Estimated by a model fitted to DFT

At the ML-predicted r2SCAN level, diffusing Br interstitials with charge +1 in CdTe (zinc-blende) shows a diffusion barrier of 0.56 eV. According to ML-HSE06, a Mg_W substitution beside carbon replacing a sulfur atom in 2H-WS2 in P63/mmc (remark: shallow levels aren't counted) has a E(0/-1) − E_VBM of 0.64 eV. According to ML-predicted HSE06, a nearest-neighbor pair of a H interstitial and Hf at a B site in c-BN (remark: shallow levels aren't counted) has a transition level above valence band (+2/0) of 2.8 eV. At the ML-r2SCAN level, vacancy-mediated Na_Si (V_Si partner) carrying total charge -1 in SiC (3C) shows a rate-limiting migration barrier of 5.05 eV. According to estimated r2SCAN, Zr migration by the vacancy mechanism in BAs in F-43m (zinc-blende, on B's site, paired with a vacancy of B, charge -2) has a migration barrier of 3.82 eV. At the ML-predicted HSE06 level, the Ti_Hf-W_Hf complex in polar orthorhombic HfO2 in Pca21 shows a binding energy (positive if they attract) (between neutral defects) of 0.13 eV. At the ML-estimated HSE06 level, the Be_C-Cu_i pair in C in Fd-3m shows a binding energy (positive if they attract) (Be_C(-1) + Cu_i(+1) → Be_C–Cu_i(0)) of 3.17 eV. According to ML-estimated HSE06, Ba at a Si site next to Fe on the Si site in low quartz (SiO2) has a pair binding energy at total charge -2 of 0.25 eV. According to surrogate r2SCAN, Lu_Zn with a neighbouring V_Zn in charge state -1 in zinc-blende ZnTe has a migration energy of 1.47 eV. At the ML-predicted HSE06 level, the Fe_i defect next to the Ge vacancy in hexagonal GeO2 (remark: shallow levels aren't counted) shows a thermodynamic +1/0 level above the valence band of 2.61 eV. According to ML-estimated HSE06, Nb substituting for Ga in the first coordination shell of F occupying one O site in β-Ga2O3 has a binding energy (positive if they attract) (F_O(+1) + Nb_Ga(0) → F_O–Nb_Ga(+1)) of 0.02 eV. At the estimated HSE06 level, the nearest-neighbour pair of the Cu interstitial and a single C atom replacing Ge in zinc-blende SiGe (an ordered alloy) (remark: shallow levels aren't counted) shows a 0/-1 level, VBM-referenced of 0.81 eV. According to ML-HSE06, He_int [+2] in Si3N4 in P63/m (β-phase) has a migration enthalpy of 0.29 eV. According to ML-HSE06, W on Ga's site next to Zn on Ga's site in wurtzite GaN in P63mc (remark: shallow levels aren't counted) has a transition level above valence band (+2/+1) of 1.66 eV. According to estimated HSE06, a nearest-neighbor pair of an O interstitial and Se substituting for F in fluorite CaF2 has a binding energy (positive if they attract) (Se_F(+1) + O_i(0) → Se_F–O_i(+1)) of 2.07 eV. At the ML-predicted r2SCAN level, Pd(i) carrying total charge +2 in SnO (tetragonal) shows a migration barrier of 0.92 eV.